Predictions of a model fitted to DFT

With ML-r2SCAN meta-GGA, we obtain for glassy Y-Si-O (cation ratio Y:Si = 55:45) (remark: a learned potential made the glass) a static dielectric constant of 11.7. With ML-r2SCAN meta-GGA, we obtain for the (001) surface of SrErF5 (C2/c) (from the bulk band edges) (remark: 4f levels left out) an ionization potential of 8.17 eV. Calculations on the (221) surface of ZrTi7N8 (Fm-3m) with an ML model of the study of adsorption in HSE06+D4 (starting from r²SCAN's structures) yield an adsorption energy of H by HSE06+D4 of -0.74 eV. With ML-RPBE, we obtain for Pd6Ag5Au (101) (C2/m) an adsorption energy of O by RPBE of 1.70 eV. Calculations on V2NiPb2Si (Cmcm) with ML-r2SCAN meta-GGA yield a shear modulus of 29.8 GPa. With ML-r²SCAN+rVV10 with HSE06 band edges, we obtain for Fm-3m LiF(100) on Pnma Sb2S3(101), fit 2 a valence offset (film less substrate) of -3.48 eV. Calculations on LaAlWO6 (10-13) (P312) with ML-r2SCAN meta-GGA yield an ionization potential of 6.98 eV. Calculations on the (10-14) surface of CsErS2 (R-3m) with ML-r2SCAN meta-GGA (remark: 4f levels left out) yield an ionization potential of 4.48 eV. With ML-HSE06 hybrid DFT, we obtain for BiRuS (Pc) an estimated band gap of 0.91 eV. Calculations on Cs2BaGa6N2O8 (211) (P1) with ML-r2SCAN meta-GGA yield an ionization potential of 4.20 eV. With ML-r²SCAN+rVV10, we obtain for glassy Sn-Zn-Ga-O (cation ratio Sn:Zn:Ga = 72:22:6) (remark: a learned potential made the glass) a Young's modulus of 123 GPa. Calculations on Gd2Te4SO14 (P-1) with ML-r²SCAN0 yield an energy of formation of -1.91 eV per atom. Calculations on Ba4Sb2Te (I-42d) with ML-r²SCAN+rVV10 yield an estimated band gap of 1.36 eV. With ML-r²SCAN+rVV10, we obtain for InF3 (R-3) (at T = 300 K) an isotopically pure lattice thermal conductivity of 3.8 W/(m K). Calculations on glassy Al-Mg-Ta-Si-O (cation ratio Al:Mg:Ta:Si = 67:17:12:4) with an ML model of a learned potential yield a density of 3.80 g/cm³. Calculations on a N dopant on an O site (N_{O}) in beta-BeO with ML-r²SCAN with HSE06 band edges (remark: further charges may be stable) yield a transition level above valence band (0/-1) of 3.05 eV. With ML-r²SCAN with HSE06 band edges, we obtain for a NbRh contact to silicon(111) (remark: this method failed a lab check) an electron barrier of 0.52 eV. Calculations on the cobalt disilicide (110)/single-layer zirconium trisulfide junction with ML-r²SCAN+rVV10 yield a unrelaxed work of separation of 1.18 J/m². With ML-r2SCAN meta-GGA, we obtain for CaZnBi2Sb2P4O18 (P212121) a mean electron mass of 3.1 electron masses. Calculations on FeSi15H14 (P1) with ML-r2SCAN meta-GGA yield a bulk modulus of 36.7 GPa. Calculations on a N dopant on a Se site (N_{Se}) in ScSe2 (C2/m) with ML-HSE06 hybrid DFT (remark: further charges may be stable) yield a transition level above valence band (+1/0) of 0.06 eV. With ML-r²SCAN+rVV10, we obtain for barium oxide (100) (Fm-3m) with a lanthanum oxide (01-11) (P-3m1) overlayer (remark: this method failed a lab check) a work of separation of 0.76 J/m². Calculations on a PdBi2 contact to β-Ga2O3(100) with ML-r²SCAN with HSE06 band edges (remark: this method failed a lab check) yield an electron barrier of 0.42 eV. With ML-r²SCAN+rVV10, we obtain for glassy Hf-Al-Ti-O (cation ratio Hf:Al:Ti = 55:33:12) (remark: a learned potential made the glass) a formation energy of -3.53 eV/atom.